Machine-learning estimates for real and hypothetical materials.

At the ML-r²SCAN, against HSE06's band edges level, the Na interstitial in dizinc titanate (Zn2TiO4) [Imma] shows a depth of the deepest CTL from the closest band edge of 0.356 eV.
At the ML-HSE06+SOC level, GaAs/AlAs0.625P0.25Sb0.125 on ZnSe(001) shows a predicted band gap of the first layer of 1.30 eV.
According to ML-r²SCAN+rVV10, amorphous Si73Al27 oxynitride with 14% N (remark: a learned potential made the glass) has an average cation coordination number of 4.04.
According to ML-DFT-r2SCAN, Cu2LuIn3O8 [R3m] has a lattice contribution to the permittivity ε_latt of 9.7.
At the ML-DFT-r2SCAN level, LaNiBi [F-43m] shows a largest squared thickness coupling factor of 0.53 %.
According to ML-DFT-r2SCAN, SrZn3C3Se3 [F-43m] has an absolute value of the hydrostatic piezoelectric charge coefficient of 0.22 pC/N.
At the ML-DFT-r2SCAN level, AcLaO3 [Iba2] (at 300 K) shows a median phonon scattering time for heat-carrying modes of 25.1 ps.
At the ML-DFT-r2SCAN level, K3AuO3 [P42/mnm] shows a vibrational Helmholtz energy A_vib at 100 K of 39.7 meV/atom.